| Formula | Space group | Case | Functional | Remark | Result |
|---|---|---|---|---|---|
| In0.8125Al0.1875As/GaAs0.875Sb0.125 on GaAs(001) | - | - | ML-HSE06 + SOC | this method failed a lab check | ΔEc (second layer relative to the first layer) 0.28 eV |
| tetragonal CuAu (001) on a tetragonal lead chlorofluoride (001) substrate | - | - | ML-r²SCAN+rVV10 with HSE06 band edges | this method failed a lab check | Schottky barrier to the conduction band 0.60 eV |
| V7CrB8C4 | P1 | - | ML-r²SCAN | - | ρ(300 K) 42.1 uOhm cm |
| tetragonal HgO₂Rb₂ | I4/mmm | - | ML-r²SCAN+rVV10 | - | formation energy -1.18 eV/atom |
| SrAs | Immm | - | ML-r²SCAN | - | ε(0) 11.7 |
| HfO₂–Ta₂O₅–ZrO₂–La₂O₃ glass (76.7 mol% HfO₂, 7.2 mol% Ta₂O₅, 12.2 mol% ZrO₂, 3.9 mol% La₂O₃) | - | - | ML-r²SCAN+rVV10 | a learned potential made the glass | dens. 8.65 g/cm3 |
| rhombohedral Ni₂O₈SrV₂ | R3̄ | - | ML-HSE06 | - | clamped-ion dielectric permittivity ε(∞) 4.09 |
| rhombohedral Ba₂Cu₃Mg₄Re₆ | R3̄m | - | ML-r²SCAN | - | formation energy 0.06 eV/atom |
| zinc (0001) on a niobium disilicide (0001) (C40 type) substrate | - | - | ML-r²SCAN+rVV10 | this method failed a lab check | work of separation 2.27 J/m^2 |
| tetragonal Ba₂CaN₂ | I4/mmm | - | ML-r²SCAN | - | shear modulus G 19.4 GPa |
| cubic B₄CO₆Si | F4̄3m | C-on-B antisite defect | ML-r²SCAN with HSE06 band edges | further charges may be stable | trap level Et − Ev (0/-1) 4.96 eV |
| monoclinic C₁₂H₁₂CuN₂O₆S | C2/c | - | ML-r²SCAN+rVV10 | - | effective mass of a hole (m*h) 12.8 m₀ |